## AgRh2Se3 (space group P-3m1)
ML-r2SCAN results
wavelength of the dip in reflectivity: 553 nm

## Ca3PtGa3Sn2 (space group P-62m)
ML-r2SCAN results
wavelength of the dip in reflectivity: 436 nm

## YRhGa$_4$Al (space group P4/mmm)
ML-r2SCAN results
wavelength of the dip in reflectivity: 500 nm

## Y$_5$Ga$_{15}$Co$_3$Ge$_{10}$C$_2$ (space group P4/mmm)
ML-r2SCAN results
wavelength of the dip in reflectivity: 472 nm

## V$_2$AuSn$_3$ (space group Fmmm)
ML-r2SCAN results
wavelength of the dip in reflectivity: 494 nm

## PdInSi (space group C2/m)
ML-r2SCAN results
wavelength of the dip in reflectivity: 600 nm

## CaLaAgAu (space group F-43m)
ML-r2SCAN results
wavelength of the dip in reflectivity: 534 nm

## Ca3Fe6Si2 (space group Im-3m)
ML-r2SCAN results
wavelength of the dip in reflectivity: 458 nm

## Y$_5$InSe$_4$ (space group Immm)
ML-r2SCAN+rVV10 results
wavelength of the dip in reflectivity: 514 nm

## Pd$_6$GeAs$_2$ (space group P-62m)
ML-r2SCAN results
wavelength of the dip in reflectivity: 622 nm

## NiAl$_3$ (space group Pnma)
ML-r2SCAN results
wavelength of the dip in reflectivity: 541 nm

## MnPtCuSn (space group F-43m)
ML-r2SCAN results
wavelength of the dip in reflectivity: 546 nm

## Cr3Pd20Ru2 (space group Im-3m)
ML-r2SCAN results
wavelength of the dip in reflectivity: 425 nm

## ScCuPtGa (space group F-43m)
ML-r2SCAN results
wavelength of the dip in reflectivity: 432 nm

## ScZrInAg (space group F-43m)
ML-r2SCAN results
wavelength of the dip in reflectivity: 473 nm

## MgPtIn$_2$ (space group Cmcm)
ML-r2SCAN results
wavelength of the dip in reflectivity: 541 nm